Estimates, from a fitted model

# ML-estimated lattice constant c [angstroms]; ML-estimated thermal expansion coefficient [10⁻⁶/K]; ML-estimated highest optical mode frequency [meV]; ML-estimated bulk modulus [GPa]
Dy2Ge4B6Au [R-3m], 21.75 8.8 96 145
Fe3AsO4O3 [R3m], 9.22 7.6 110 145
ScHoRh [P-62m], 4.648 12.0 27 88
HfBi2Pt3 [P-3m1], 6.23 10.8 22 128
La2Sr0.27Ba0.73Cu2O6.03 [I4/mmm], 17.58 13.7 75 116
BiTe0.46S0.54 [P-3m1], 20.75 16.5 26 42.3
Ge2Cl2O3 [R-3], 12.98 18.3 120 17.8
Ca3P6N8O6 [P-3], 6.37 7.9 150 99
Ce7Ni4.9Ge3.1In6 [P6/m], 5.12 14.1 28 75
MnCo4Si3 [P63/mcm], 6.29 10.2 52 205
TiPdSn [P-62m], 6.06 10.8 28 119
Ga3Si4Pt9 [P-62c], 7.02 11.4 51 198
ScMn6Si0.24Ge5.76 [P6/mmm], 8.20 12.6 45 138
H3B6IO10 [R3m], 9.56 20.4 360 38.2
Fe2.97V0.03Ge [P63/mmc], 4.404 13.1 37 131
Yb2Se2O7 [P42/ncm], 7.80 11.2 100 81
TbGaTeO6 [P-3], 5.26 6.3 91 156
ordered Zn0.5Cd0.5GeAs2 [I-42m], 11.49 7.0 34 70
Ca3KOsO6 [R-3c], 11.49 12.4 87 107
NdNb0.85Mo0.15O4 [I41/a], 12.17 8.2 100 129
Rb3Se2O9 [P63/m], 8.88 39.3 120 20.0
LiFe0.92Co0.08O2 [R-3m], 14.65 13.3 80 146
DyCuN2 [P4/nmm], 8.57 9.3 85 152
BaAg2Mg2Ge2 [R-3m], 21.05 18.1 32 52